## La3NiSn (space group Pnma), (100) surface
ML-r²SCAN+rVV10 results
surface energy per unit area: 1.0 J/m2

## triclinic Dy$_{12}$Si$_5$S$_{28}$(111) slab (space group P1)
ML-r²SCAN+rVV10 results
surface energy per unit area: 0.8 J/m2